Values estimated by a neural network for real and hypothetical materials.

Formula & Method & Remark & Electron barrier from the first layer into the second [eV] \\
\hline
Cd$_{0.5625}$Zn$_{0.4375}$Se/Al$_{0.25}$Ga$_{0.75}$As$_{0.625}$Sb$_{0.375}$ heterojunction, strained to ZnS$_{0.75}$Te$_{0.25}$ (001) & ML-HSE06 + SOC & this method failed a lab check & 0.6 \\
Cd$_{0.9375}$Zn$_{0.0625}$Se/Zn$_{0.3125}$Cd$_{0.625}$Mg$_{0.0625}$S$_{0.6875}$Se$_{0.3125}$ heterojunction, strained to Zn$_{0.125}$Cd$_{0.875}$Se (001) & ML-HSE06 + SOC & this method failed a lab check & 0.3 \\
germanium/MgSe$_{0.6875}$S$_{0.3125}$ heterojunction, strained to InP (001) & ML-HSE06 + SOC & this method failed a lab check & 0.8 \\
InAs/Hg0.4375Zn0.5625S0.4375Se0.4375Te0.125 on In0.625Al0.375P(110) & ML-HSE06 + SOC & this method failed a lab check & 0.0 \\
Ga$_{0.125}$Al$_{0.875}$N/Al$_{0.625}$In$_{0.375}$N heterojunction, strained to Al$_{0.3125}$Ga$_{0.6875}$N (0001) & ML-HSE06 + SOC & this method failed a lab check & -1.5 \\
aluminum arsenide/Ge$_{0.875}$Si$_{0.125}$ heterojunction, strained to InP (001) & ML-HSE06 + SOC & this method failed a lab check & -0.3 \\
Hg$_{0.125}$Zn$_{0.6875}$Cd$_{0.1875}$S/Ge$_{0.9375}$Si$_{0.0625}$ heterojunction, strained to Ge (110) & ML-HSE06 + SOC & this method failed a lab check & 0.3 \\
Ga$_{0.25}$Al$_{0.75}$P/Al$_{0.75}$In$_{0.25}$P heterojunction, strained to AlP (110) & ML-HSE06 + SOC & this method failed a lab check & -0.1 \\
Al$_{0.0625}$Ga$_{0.9375}$As$_{0.0625}$Sb$_{0.9375}$/indium arsenide heterojunction, strained to InP (001) & ML-HSE06 + SOC & this method failed a lab check & -1.0 \\
indium phosphide/Ge$_{0.125}$Si$_{0.875}$ heterojunction, strained to AlAs$_{0.8125}$Sb$_{0.1875}$ (110) & ML-HSE06 + SOC & this method failed a lab check & -0.3 \\
In$_{0.125}$Al$_{0.6875}$Ga$_{0.1875}$As/GaP$_{0.9375}$As$_{0.0625}$ heterojunction, strained to AlP (001) & ML-HSE06 + SOC & this method failed a lab check & 0.3 \\
In0.125Ga0.875Sb/InP on GaAs(001) & ML-HSE06 + SOC & this method failed a lab check & -0.2 \\